Estimated by a model fitted to DFT

Q: What does ML-estimated r2SCAN+rVV10 give for cubic RuAl (110) on cubic CdS (100) (remark: this method failed a lab check: work of separation)?
A: The work of separation is 2.17 J/m2.

Task: estimate the ML-estimated r2SCAN+rVV10 result for cubic Ir2P (110) on hexagonal CoSn (10-10).
Answer: work of separation 3.3 J/m2